# Approximate values from a learned model for materials that may not exist (not first-principles results)

1. Gd4Ga3SiRu8 (space group P4/mmm): ML-r²SCAN luminous transmittance T_lum for a 10 nm thin film 27.6 %
2. Al3Cu5Ni5Sn4 (space group P-6m2): ML-r²SCAN luminous transmittance T_lum for a 10 nm thin film 26.6 %
3. YbRh2 (space group P6_3/mmc): ML-r²SCAN luminous transmittance T_lum for a 10 nm thin film 19.4 %
4. Mg2Sb (space group Cmcm): ML-r2SCAN+rVV10 luminous transmittance T_lum for a 10 nm thin film 18.7 %
5. Ti3SiO (space group Cmcm): ML-r²SCAN luminous transmittance T_lum for a 10 nm thin film 24.7 %
6. TbSc3Zn5In15Ag8 (space group Immm): ML-r²SCAN luminous transmittance T_lum for a 10 nm thin film 15.5 %
7. ZrNi4Pt3Au2 (space group I4/mmm): ML-r²SCAN luminous transmittance T_lum for a 10 nm thin film 19.0 %
8. Ca2NbIr3Ge4 (space group P4mm): ML-r²SCAN luminous transmittance T_lum for a 10 nm thin film 28.4 %
9. Au8Sb2Si (space group C2/m): ML-r²SCAN luminous transmittance T_lum for a 10 nm thin film 21.6 %
10. dichromium boride (space group P2_1/c): ML-r²SCAN luminous transmittance T_lum for a 10 nm thin film 15.4 %
11. Ba3Ni(GeN)3 (space group Pm): ML-r²SCAN luminous transmittance T_lum for a 10 nm thin film 51.7 %
12. Zr6NiSe2 (space group P-62m): ML-r²SCAN luminous transmittance T_lum for a 10 nm thin film 21.5 %